At the ML-r²SCAN+rVV10 with HSE06 band edges level, a substitutional N impurity at the Se site in Ge4Se3S in No. 2 (remark: further charges may be stable) shows a (0/-1) charge transition level above the VBM of 0.13 eV.

At the ML-HSE level, a substitutional W impurity at the vanadium site in Pb2DyVO6 in No. 14 (remark: further charges may be stable; 4f levels left out) shows a (0/-1) charge transition level above the VBM of 3.10 eV.

At the ML-r²SCAN with HSE06 band edges level, a substitutional vanadium impurity at the Ge site in Dy3CuGeSe7 in No. 173 (remark: further charges may be stable; 4f levels left out) shows a (0/-1) charge transition level above the VBM of 1.01 eV.

According to ML-HSE, a Br-site vacancy in Fr3Bi2Br9 in No. 164 (remark: further charges may be stable) has a (0/-1) charge transition level above the VBM of 2.79 eV.